{"compound": "Si(111) [Fd-3m] on LaFeO3(110) [Pnma]", "method": "ML-r2SCAN+rVV10", "remark": "this method failed a lab check", "work of separation [J/m²]": 2.02}
{"compound": "CaCd2P2(0001) [P-3m1] on ScAlO3(110) [Pnma]", "method": "ML-r2SCAN+rVV10", "remark": "this method failed a lab check", "work of separation [J/m²]": 0.85}
{"compound": "Cc Cu2GeS3(010) on P42/mnm FeGa3(001)", "method": "ML-r2SCAN+rVV10", "remark": "this method failed a lab check", "work of separation [J/m²]": 1.54}
{"compound": "Fm-3m Cs2TeCl6(110) on P-43m Cu3TaSe4(110)", "method": "ML-r2SCAN+rVV10", "remark": "this method failed a lab check", "work of separation [J/m²]": 0.41}
{"compound": "Na(111) [Im-3m] on GeSe(100) [Pnma], fit 2", "method": "ML-r2SCAN+rVV10", "remark": "this method failed a lab check", "work of separation [J/m²]": 0.69}
{"compound": "InSe(0001) [P-6m2] on Mn3Ga(001) [I4/mmm]", "method": "ML-r2SCAN+rVV10", "remark": "this method failed a lab check", "work of separation [J/m²]": 1.39}
{"compound": "TiSi2(111) [Fddd] on TaMoN(001) [P4/nmm]", "method": "ML-r2SCAN+rVV10", "remark": "this method failed a lab check", "work of separation [J/m²]": 1.62}
{"compound": "LaPd3(111) [Pm-3m] on Al4CO4(110) [Cmc21]", "method": "ML-r2SCAN+rVV10", "remark": "this method failed a lab check", "work of separation [J/m²]": 1.40}